Machine-learning estimates, not calculations

crystal, functional, remark, result
cubic CoSi2 (111)/cubic NdB6 (111), ML-r2SCAN+rVV10, -, work of separation per unit area 1.97 J/m2
cubic NbC (100)/tetragonal PtS (101), ML-r2SCAN+rVV10, this method failed a lab check: work of separation, work of separation per unit area 1.45 J/m2
KTaO3 (110)/Co (0001) interface, ML-r2SCAN+rVV10, this method failed a lab check: a work of adhesion's change between two substrates, interface separation energy 1.12 J/m2
Pm-3m TiRu(100) on I4/mcm Hf2Si(211), ML-r2SCAN+rVV10, -, work of separation per unit area 5.17 J/m2
tetragonal V3B2 (100)/cubic SrF2 (111), ML-r2SCAN+rVV10, this method failed a lab check: work of separation, work of separation per unit area 0.93 J/m2
cubic NiMnSb (100)/orthorhombic Na2PtO2 (010), ML-r2SCAN+rVV10, this method failed a lab check: work of separation, work of separation per unit area 1.43 J/m2
tetragonal FePt (100)/cubic BaMoO3 (100), ML-r2SCAN+rVV10, -, work of separation per unit area 3.31 J/m2
Tl(0001) on LaInO3(001) (orthorhombic perovskite structure), ML-r2SCAN+rVV10, this method failed a lab check: a work of adhesion's change between two substrates, interface separation energy 0.7 J/m2
tetragonal YB4 (100)/face-centered cubic Rh (111), ML-r2SCAN+rVV10, -, work of separation per unit area 3.56 J/m2
P63/mmc MnAs(10-10) on P6/mmm YbSi2(11-21), ML-r2SCAN+rVV10, -, work of separation per unit area 1.77 J/m2
I41/amd Sn(100) on Pmmn CuTe(001), ML-r2SCAN+rVV10, -, work of separation per unit area 0.46 J/m2
tetragonal Sn (101)/rhombohedral BiI3 (0001), ML-r2SCAN+rVV10, this method failed a lab check: work of separation, work of separation per unit area 0.3 J/m2
tetragonal Ti4O5 (101)/tetragonal NbAs (001), ML-r2SCAN+rVV10, -, work of separation per unit area 3.64 J/m2
P63/mmc Zr(0001) on Pmn21 Cu2ZnSiS4(010), ML-r2SCAN+rVV10, this method failed a lab check: work of separation, work of separation per unit area 1.81 J/m2
cubic TaN (100)/body-centered cubic Ta (100), ML-r2SCAN+rVV10, -, work of separation per unit area 2.96 J/m2
Fm-3m Pt(110) on Pm-3m ScRh3(100), ML-r2SCAN+rVV10, -, work of separation per unit area 4.72 J/m2
P63/mcm Y5Si3(10-10) on P6/mmm NbB2(10-11), ML-r2SCAN+rVV10, -, work of separation per unit area 3.21 J/m2
Ti-terminated Ti2SnC (0001)/Pt (001) interface, ML-r2SCAN+rVV10, "this method has passed no lab check, and failed one on pairs that react", interface separation energy 6.58 J/m2
cubic C (111)/hexagonal MgTe (10-10), ML-r2SCAN+rVV10, -, work of separation per unit area 1.65 J/m2
Pm-3m PrB6(111) on P4/nmm PbClF(001), ML-r2SCAN+rVV10, this method failed a lab check: work of separation, work of separation per unit area 0.37 J/m2
hexagonal Ru (0001)/trigonal SiO2 (10-10), ML-r2SCAN+rVV10, this method failed a lab check: work of separation, work of separation per unit area 2.7 J/m2
hexagonal Co (0001)/orthorhombic Sn2S3 (001), ML-r2SCAN+rVV10, this method failed a lab check: work of separation, work of separation per unit area 1.46 J/m2
delafossite PtCoO2 (0001)/orthorhombic GeSe (100), ML-r2SCAN+rVV10, this method failed a lab check: work of separation, work of separation per unit area 3.14 J/m2
C2/m Pt3Si(110) on R-3m RbHoSe2(10-14), ML-r2SCAN+rVV10, this method failed a lab check: work of separation, work of separation per unit area 1.16 J/m2